Compound, Symmetry, Method, E_form [eV atom⁻¹]
Sr2RhSi3, Imm2, ML-r²SCAN, -0.62